Surrogate-model predictions

Compound & Space group & System & Method & Remark & Result \\
\hline
monoclinic hafnia & - & substitutional P on the O site next to substitutional Ti on the Hf site & estimated HSE06 & shallow levels aren't counted & E(3+/−) - E_VBM 2.58 eV \\
4H-silicon carbide & - & substitutional Fe on the Si site next to substitutional Sc on the Si site & estimated HSE06 & shallow levels aren't counted & acceptor ionization energy (0/−) 0.89 eV \\
α-quartz silica & P3221 & substitutional N on the O site next to substitutional Na on the Si site & surrogate HSE06 & shallow levels aren't counted & E(2−/3−) - E_VBM 5.72 eV \\
wurtzite AlN & P63mc & Ag on Al's site next to Cd on Al's site & estimated HSE06 & shallow levels aren't counted & E(+/0) - E_VBM 0.33 eV \\
hafnon (hafnium silicate) & - & substitutional Mg on the Hf site next to substitutional Nb on the Si site & estimated HSE06 & shallow levels aren't counted & E(−/2−) - E_VBM 5.42 eV \\
zinc-blende gallium arsenide & F-43m & substitutional Cu on the Ga site next to substitutional Ge on the Ga site & ML-estimated HSE06 & shallow levels aren't counted & acceptor ionization energy (0/−) 0.26 eV \\
alpha-Al2O3 & R-3c & S on O's site next to Sn on Al's site & ML-estimated HSE06 & shallow levels aren't counted & E(3+/+) - E_VBM 1.11 eV \\
CuAu-I ordered InGaAs2 & P-4m2 & Cl on As's site next to Te on As's site, an ordered alloy & estimated HSE06 & shallow levels aren't counted & E(3+/+) - E_VBM 0.25 eV \\
diamond-cubic germanium & Fd-3m & substitutional Pd next to the Cu interstitial & ML-predicted HSE06 & shallow levels aren't counted & E(+/0) - E_VBM 0.14 eV \\
bixbyite indium(III) oxide & - & substitutional Br on the O site next to the N interstitial & surrogate HSE06 & shallow levels aren't counted & E(+/0) - E_VBM 1.6 eV \\
cubic scandia & Ia-3 & substitutional Ga on the Sc site next to substitutional Sb on the Sc site & estimated HSE06 & shallow levels aren't counted & E(0/2−) - E_VBM 5.02 eV \\
hexagonal gallium nitride & - & Cl interstitial next to a Ga interstitial & estimated HSE06 & shallow levels aren't counted & E(+/0) - E_VBM 2.5 eV \\
α-quartz GeO2 & P3121 & Mg on Ge's site next to S on O's site & ML-predicted HSE06 & shallow levels aren't counted & E(2+/0) - E_VBM 2.3 eV \\
B1 magnesium oxide & - & substitutional Hf on the Mg site next to a Mg vacancy & ML-HSE06 & shallow levels aren't counted & E(2+/+) - E_VBM 0.05 eV \\
monoclinic ZrO2 & P21/c & B on Zr's site next to Si on Zr's site & ML-predicted HSE06 & shallow levels aren't counted & acceptor ionization energy (0/−) 1.13 eV \\
diamond cubic Si & Fd-3m & vacancy of Si next to interstitial vanadium (V, which isn't a vacancy) & ML-estimated HSE06 & shallow levels aren't counted & acceptor ionization energy (0/−) 0.76 eV \\